ML estimates for real and hypothetical materials.

We ran ML-DFT (r2SCAN) on crystalline FeMg on amorphous Al2O3 (remark: a learned potential made the glass; this method failed a lab check) and found that its WF_eff is 3.51 eV.
When a film of Zr₃Mo on a-Al₂O₃ is calculated with ML-DFT (r2SCAN) (remark: a learned potential made the glass; this method failed a lab check), the WF_eff is 3.67 eV.
We ran ML-DFT (r2SCAN) on largely disordered Lu3Nb on amorphous Al2O3 (remark: a learned potential made the glass; this method failed a lab check) and found that its WF_eff is 3.31 eV.
When crystalline W3NiN4 on amorphous Al2O3 with 2 O/nm² between them is calculated with ML-DFT (r2SCAN) (remark: a learned potential made the glass; this method failed a lab check), the WF_eff is 4.88 eV.
When largely disordered Cu3Co on amorphous ZrO2 is calculated with ML-DFT (r2SCAN) (remark: a learned potential made the glass; this method failed a lab check), the WF_eff is 4.20 eV.
We ran ML-DFT (r2SCAN) on a film of Mo₃Ag on a-Al₂O₃ (remark: a learned potential made the glass; this method failed a lab check) and found that its WF_eff is 3.99 eV.
We ran ML-DFT (r2SCAN) on a film of crystalline Hf₃AlN₄ on a-Al₂O₃ (remark: a learned potential made the glass; this method failed a lab check) and found that its WF_eff is 4.51 eV.
We ran ML-DFT (r2SCAN) on a film of Ru₃Zn on a-HfO₂ (remark: a learned potential made the glass; this method failed a lab check) and found that its WF_eff is 4.18 eV.
When a film of crystalline Ni₃Mo on a-SiO₂ is calculated with ML-DFT (r2SCAN) (remark: a learned potential made the glass; this method failed a lab check), the WF_eff is 4.48 eV.
We ran ML-DFT (r2SCAN) on a film of Re₃Pb on a-Al₂O₃ (remark: a learned potential made the glass; this method failed a lab check) and found that its WF_eff is 4.45 eV.
When a film of Hf₃Re on a-HfO₂ is calculated with ML-DFT (r2SCAN) (remark: a learned potential made the glass; this method failed a lab check), the WF_eff is 3.47 eV.
We ran ML-DFT (r2SCAN) on a film of crystalline Zr₃WC₄ on a-HfSiO₄ (remark: a learned potential made the glass; this method failed a lab check) and found that its WF_eff is 4.25 eV.
We ran ML-DFT (r2SCAN) on crystalline W3MoC4 on amorphous SiO2 (remark: a learned potential made the glass; this method failed a lab check) and found that its WF_eff is 4.28 eV.
When a film of Tc₃Pd on a-HfO₂, interfacial oxygen 2 nm⁻² is calculated with ML-DFT (r2SCAN) (remark: a learned potential made the glass; this method failed a lab check), the WF_eff is 4.50 eV.
When a film of LaTc on a-Al₂O₃, interfacial oxygen 2 nm⁻² is calculated with ML-DFT (r2SCAN) (remark: a learned potential made the glass; this method failed a lab check), the WF_eff is 3.17 eV.
When a film of Re₃Si on a-HfO₂ is calculated with ML-DFT (r2SCAN) (remark: a learned potential made the glass; this method failed a lab check), the WF_eff is 4.14 eV.
We ran ML-DFT (r2SCAN) on a film of crystalline HfAlC₂ on a-ZrO₂ (remark: a learned potential made the glass; this method failed a lab check) and found that its WF_eff is 3.71 eV.
When largely disordered BeTa on amorphous HfSiO4 is calculated with ML-DFT (r2SCAN) (remark: a learned potential made the glass; this method failed a lab check), the WF_eff is 3.97 eV.
We ran ML-DFT (r2SCAN) on a film of OsZr on a-HfO₂ (remark: a learned potential made the glass; this method failed a lab check) and found that its WF_eff is 3.60 eV.
We ran ML-DFT (r2SCAN) on a film of Rh₃Nb on a-ZrO₂ (remark: a learned potential made the glass; this method failed a lab check) and found that its WF_eff is 4.46 eV.
When a film of crystalline Ti on a-HfSiO₄ is calculated with ML-DFT (r2SCAN) (remark: a learned potential made the glass; this method failed a lab check), the WF_eff is 3.92 eV.
When a film of Ga₃Sr on a-ZrO₂ is calculated with ML-DFT (r2SCAN) (remark: a learned potential made the glass; this method failed a lab check), the WF_eff is 3.56 eV.
When a film of crystalline MoWC₂ on a-SiO₂ is calculated with ML-DFT (r2SCAN) (remark: a learned potential made the glass; this method failed a lab check), the WF_eff is 4.22 eV.
We ran ML-DFT (r2SCAN) on a film of Zr₃Zn on a-HfO₂ (remark: a learned potential made the glass; this method failed a lab check) and found that its WF_eff is 3.53 eV.
When a film of crystalline HfMoC₂ on a-HfO₂ is calculated with ML-DFT (r2SCAN) (remark: a learned potential made the glass; this method failed a lab check), the WF_eff is 4.15 eV.
We ran ML-DFT (r2SCAN) on a film of crystalline NbRu on a-HfSiO₄ (remark: a learned potential made the glass; this method failed a lab check) and found that its WF_eff is 4.36 eV.
When a film of crystalline TaZr on a-Al₂O₃ is calculated with ML-DFT (r2SCAN) (remark: a learned potential made the glass; this method failed a lab check), the WF_eff is 3.72 eV.
We ran ML-DFT (r2SCAN) on a film of crystalline Hf₃TaN₄ on a-ZrO₂, interfacial oxygen 7 nm⁻² (remark: a learned potential made the glass; this method failed a lab check) and found that its WF_eff is 3.97 eV.
We ran ML-DFT (r2SCAN) on a film of crystalline Zr₃MoC₄ on a-HfO₂, interfacial oxygen 7 nm⁻² (remark: a learned potential made the glass; this method failed a lab check) and found that its WF_eff is 3.89 eV.
We ran ML-DFT (r2SCAN) on crystalline MoC on amorphous HfSiO4 (remark: a learned potential made the glass; this method failed a lab check) and found that its WF_eff is 4.45 eV.
We ran ML-DFT (r2SCAN) on a film of BeRu on a-ZrO₂ (remark: a learned potential made the glass; this method failed a lab check) and found that its WF_eff is 4.17 eV.
When a film of crystalline V₃YN₄ on a-HfSiO₄ is calculated with ML-DFT (r2SCAN) (remark: a learned potential made the glass; this method failed a lab check), the WF_eff is 3.99 eV.